non-crystalline HfBaOx (Hf:Ba = 53:47) / ML-r²SCAN (remark: a learned potential made the glass) / static k value 15.6
non-crystalline Zr-O-N (N/(N+O) = 0.14) / ML-r²SCAN (remark: a learned potential made the glass) / static k value 26.0
non-crystalline InGeZnSiOx (In:Ge:Zn:Si = 52:23:14:11) / ML-r²SCAN (remark: a learned potential made the glass) / static k value 12.4
non-crystalline Zr-Al-O-N (cation ratio Zr:Al = 67:33, N/(N+O) = 0.13) / ML-r²SCAN (remark: a learned potential made the glass) / static k value 20.2
non-crystalline GaLaBSiOx (Ga:La:B:Si = 39:28:19:14) / ML-r²SCAN (remark: a learned potential made the glass) / static k value 12.5
non-crystalline SiNbGaOx (Si:Nb:Ga = 49:32:19) / ML-r²SCAN (remark: a learned potential made the glass) / static k value 7.8
non-crystalline Ga–Si–Te (7 at.% Ga, 23 at.% Si and 70 at.% Te) / ML-r²SCAN (remark: a learned potential made the glass) / static k value 13.8
non-crystalline Ge–Si–Te (18 at.% Ge, 55 at.% Si and 27 at.% Te) / ML-r²SCAN (remark: a learned potential made the glass) / static k value 16.3